Calculated results with some random noise added

compound & symmetry & system & theory & remark & result \\
\hline
wurtzite AlN & P63mc & Ga on Al's site next to Sc on Al's site & approximate HSE06 & - & pair binding energy (Ga(Al)[0] + Sc(Al)[0] -> (Ga(Al)-Sc(Al))[0], positive = bound) -0.26 eV \\
C & Fd-3m & Al on C's site next to O on C's site & approximate HSE06 & - & pair binding energy (Al(C)[−] + O(C)[0] -> (Al(C)-O(C))[−], positive = bound) 3.66 eV \\
corundum aluminum oxide & R-3c & diffusion of aluminum-site lanthanum via aluminum vacancies, q=-3 & approximate HSE06 & The lowest form has the vacancy as far from the guest as the definition allows, so they may repel, and be kept together only by the definition & migration barrier in all three dimensions 2.34 eV \\
HfO2 & Pca21 & Mg migration by the vacancy mechanism, polar orthorhombic, on Hf's site, paired with a vacancy of Hf, charge -6 & approximate r2SCAN & The guest and the vacancy have formal charges of one sign, so they may repel, and be kept together only by the definition & E_mig along [0 0 1] 2.44 eV \\
diamond cubic silicon & Fd-3m & aluminum–indium defect pair (Al(Si)–In(Si)) & approximate HSE06 & - & pair binding energy (Fermi level in the middle of the gap, positive = bound) -0.11 eV \\
4H-silicon carbide & P63mc & boron–boron defect pair (B(C)–B(Si)) & approximate HSE06 & - & ε(−/2−) − Ev 2 eV \\
HfZrO4 (HZO) & Pc & tantalum–vacancy defect pair (Ta(Hf)–V(O)), ordered alloy structure & approximate HSE06 & - & ε(+/0) − Ev 4.47 eV \\
baddeleyite (zirconium dioxide) & - & silicon–fluorine defect pair (Si(Zr)–F(i)) & approximate HSE06 & Si_Zr–F_i(+1) can rearrange into a lower defect; Si_Zr–F_i can rearrange into a lower defect; the host may rearrange around Si_Zr–F_i(+1); the host may rearrange around F_i(0); F_i can rearrange into a lower defect & pair binding energy (Si(Zr)[+] + F(i)[0] -> (Si(Zr)-F(i))[+], positive = bound) 0.57 eV \\
beta-gallium(III) oxide & - & vacancy–hydrogen defect pair (V(O)–H(i)) & approximate HSE06 & the atom fills the vacancy & pair binding energy (neutral defects, positive = bound) 0.84 eV \\